Predictions of a model fitted to DFT for possibly hypothetical materials:

At the ML-r2SCAN meta-GGA level, Mg5Al4 (Pbcm) shows a maximum ρλ over the transport axes of 15.6 ×10⁻¹⁶ Ω m².
At the ML-r2SCAN+rVV10 level, HfMn2MgO (P4/mmm) shows a plasmonic quality factor −ε1/ε2 at 633 nm of 0.06.
At the ML-r2SCAN+rVV10 with HSE06 band edges level, LiGa(111) [Fd-3m]/CaO(100) [Fm-3m] (remark: this method failed a lab check) shows a p-type Schottky barrier height of 3.50 eV.
At the ML-r2SCAN meta-GGA level, Ca3MgSb (Pm-3m) shows an absorption cross section per particle volume (C_abs/V) for a small sphere immersed in water, 700 to 1350 nm of 11.0 μm²/μm³.
At the ML-r2SCAN meta-GGA level, Mg5N2O2 (C2/m) shows a valence-band Fröhlich constant of 3.16.
According to ML-r2SCAN+rVV10, HgFe4As4Se (R3m) has a net spin moment of 0.000 μB/atom.
According to ML-r2SCAN meta-GGA, AgSnPO4 (P21/c) has a vt of 1.87 km s⁻¹.
According to ML-r2SCAN meta-GGA, AuNbS2 (P63/mmc) has a valence-band Fröhlich constant of 0.048.
At the ML-HSE06 hybrid DFT level, the (210) face of strontium sulphide (Fm-3m) (from the bulk band edges) shows an EA of 1.74 eV.
At the ML-r2SCAN meta-GGA level, L21 Co2FeSi shows a first moment of the normalized phonon density of states of 254 cm^-1.
According to ML-HSE06 + SOC, an In0.375Ga0.625As0.5Sb0.5/Hg0.4375Cd0.5625Te heterostructure (substrate: CdTe(001)) has a predicted Eg(Hg0.4375Cd0.5625Te) of 0.442 eV.
At the ML-r2SCAN meta-GGA level, Y6Zn6Ga2Sb (Cmmm) shows an interband imaginary permittivity ε″ at 0.75 eV of 36.5.